Learned estimates of DFT results for real and hypothetical materials (not first-principles results).

We ran ML-r²SCAN on cubic Ni3Ga8 [Pm-3m] and found that its interband ε2 (1 eV) is 32.9.